A machine-learned model estimated all of the following values to approximate the stated functional; they are not calculations or measurements. Some random noise has been added.

[ML-predicted r2SCAN+rVV10] The relaxed work of separation (cost per unit area of detaching the film, with the impurity on the more favourable face) for Ag(001) on rutile-type MgF2(100) with O at a dose of 3.6e14 cm^-2 where the two meet (remark: this method failed a lab check: a work of adhesion's change between two substrates) is 0.7 J/m².
For Sn(100) on Ti-ended 312 MAX-type Ti3SiC2(0001) with O at a coverage of 1.20 ML trapped beneath the film (remark: this method has passed no lab check, and failed one on pairs that react), the relaxed film-substrate work of separation at the ML-predicted r2SCAN+rVV10 level of theory is 0.76 J/m².
With the ML-predicted r2SCAN+rVV10 functional, the work of adhesion (energy per area to part the interface into relaxed surfaces, leaving the impurity where the energy is lower) for a film of RuAl(110) on CrB-type TaB(111) with 6.9 Si atoms per square nanometre at the interface (remark: this method has passed no lab check, and failed one on pairs that react) works out to 3.4 J/m².
Checked the ML-predicted r2SCAN relaxed work of separation (cost per unit area of detaching the film, with the impurity on the more favourable face) for the Ag(111)/rock salt-type VN(001) stack with 0.58 ML of Cr between the layers (remark: not checked against measurements) and got about 2.3 J/m2.
In the ML-predicted r2SCAN description of the W(110)/TaN(10-10) (tungsten carbide structure) junction incorporating 10.7 atoms of Cr per square nanometre (remark: not checked against measurements), the relaxed adhesion energy (work per area to split the interface, minimized over which surface keeps the impurity) is 3.1 J/m².
In the ML-predicted r2SCAN+rVV10 description of an interface holding 5.8e14 Ti atoms per square centimetre between La(111) and HfC(001) (rock salt structure) (remark: this method has passed no lab check, and failed one on pairs that react), the relaxed work of adhesion is 2.20 J/m2.
Here the relaxed work of separation (impurity left on the energetically preferred surface) for an overlayer of W(110) on YAlO3(010) (orthorhombic perovskite structure) with C at an areal density of 2.7 nm^-2 at the buried interface (remark: this method failed a lab check: a work of adhesion's change between two substrates) is given by ML-predicted r2SCAN+rVV10 as 2.54 J/m2.
According to ML-predicted r2SCAN+rVV10, the relaxed interfacial work of separation for the Ir(111)/GaN(10-10) (wurtzite structure) interface after the addition of 4.1e14 Cr atoms per square centimetre (remark: this method failed its lab check) equals 2.6 J/m2.
